Surrogate-model predictions for known or invented materials (not simulated directly).

Crystal	Symmetry	Theory	Remark	ω_max(Γ) [1/cm]
BaLa2ZnTe5	#140	ML-r²SCANh	without LO-TO splitting	208
Sr2Ra3O4Cl2	#139	ML-DFT-r2SCAN	without LO-TO splitting	434
TiN2O2F6	#164	ML-r²SCAN+rVV10	without LO-TO splitting	2023
ErO(VO3)	Pcca	ML-r²SCAN+rVV10	without LO-TO splitting	950